CeAsSe [Pnma, No. 62], Ce–Se antisite pair, charge: 0 / ML-r2SCAN+rVV10 / defect formation energy E_form of a closely spaced antisite pair 6.82 eV
amorphous SiO2/HfO2 stack with an oxide layer whose cations are 75% lanthanum and 25% zirconium / ML-r²SCAN (remark: a learned potential made the glass; this method failed a lab check; the HfO2 is largely crystalline) / threshold voltage shift -0.522 V